Rough figures, taken from calculations and perturbed at random.

The approximate HSE06 hybrid DFT result for the pairing energy (> 0 is attractive) for neutral pair from neutral constituents of O on C's site next to O on C's site in 3C-SiC (F-43m) is about 0.85 eV.
As for a pair made of Ga at the Al position and Sc at the Al position in w-AlN, the pairing energy (> 0 is attractive) for neutral pair from neutral constituents with approximate HSE06 hybrid DFT comes out at 0.1 eV.
For a pair made of F at the C position and a F interstitial defect in 4H-SiC, the pairing energy (> 0 is attractive) for neutral pair from neutral constituents expected from approximate HSE06 hybrid DFT is 4.94 eV.
The pairing energy (> 0 is attractive) for neutral pair from neutral constituents that approximate HSE06 hybrid DFT assigns to a pair made of C on the Si site and a F interstitial defect in 4H-SiC (remark: the host may rearrange around C_Si–F_i(0); C_Si–F_i can rearrange into a lower defect) is about 0.83 eV.
The approximate HSE06 hybrid DFT result for the pairing energy (> 0 is attractive) for neutral pair from neutral constituents of a pair made of Al at the Zr position and N at the O position in monoclinic ZrO$_{2}$ (remark: the host may rearrange around Al_Zr–N_O(0)) is 2.51 eV.
For a vacancy of O next to interstitial H in hexagonal La2O3 (P-3m1) (remark: the atom fills the vacancy), the pairing energy (> 0 is attractive) for neutral pair from neutral constituents at the approximate HSE06 hybrid DFT level of theory is about 3.1 eV.
We consider N on O's site next to O on N's site in Si2N2O (Cmc21), for which the approximate HSE06 hybrid DFT pairing energy (> 0 is attractive) for neutral pair from neutral constituents is 4.01 eV.
Property: pairing energy (> 0 is attractive) for neutral pair from neutral constituents; system: a pair made of a vacant Si site and a Li interstitial defect in low quartz (SiO$_{2}$) (remark: the host may rearrange around v_Si–Li_i(0)); approximate HSE06 hybrid DFT value: 6.19 eV.
Based on approximate HSE06 hybrid DFT, the pairing energy (> 0 is attractive) for neutral pair from neutral constituents for Ge on Si's site next to interstitial Li in diamond cubic Si (Fd-3m) is estimated at 0.6 eV.
With exchange and correlation described by approximate HSE06 hybrid DFT, the pairing energy (> 0 is attractive) for neutral pair from neutral constituents for a pair made of Si on the C site and a vacant C site in 4H-SiC (remark: Si_C–v_C can rearrange into a lower defect) is about 1.6 eV.
Approximate HSE06 hybrid DFT puts the pairing energy (> 0 is attractive) for neutral pair from neutral constituents for a pair made of Sc at the Zr position and Sc at the Zr position in monoclinic ZrO$_{2}$ (P2$_{1}$/c, monoclinic) at 1.09 eV.
The approximate HSE06 hybrid DFT result for the pairing energy (> 0 is attractive) for neutral pair from neutral constituents of a pair made of N at the O position and Sn at the Ga position in monoclinic InGaZnO$_{4}$ (P2/m, monoclinic, ordered alloy structure) is about 2.01 eV.
The pairing energy (> 0 is attractive) for neutral pair from neutral constituents for a pair made of a H interstitial defect and a H interstitial defect in zincblende ZnTe, according to approximate HSE06 hybrid DFT, is about 3.36 eV.
